Estimates from a network trained on simulations for real and hypothetical materials (not first-principles results).

Q: What does ML-DFT (r2SCAN) give for triclinic ordered Cs0.25Na0.75TaGe2O7 (No. 1)?
A: The modulus of rigidity (G) is 39.7 GPa.

Q: What does an ML model of a calculation of effective masses (r²SCAN on HSE06's structure, without spin-orbit coupling) give for tetragonal Hf3SnO8 (No. 115)?
A: The avg. m_h* is 2.76 m_0.

Q: What does ML-r²SCAN+D3 give for amorphous Ge21Te65Se14 (remark: a learned potential made the glass)?
A: The formation energy per atom is 0.03 eV/atom.

Task: estimate the ML-DFT (r2SCAN) result for an In3La gate electrode on amorphous zirconia (remark: a learned potential made the glass; this method failed a lab check).
Answer: metal gate effective work function 3.64 eV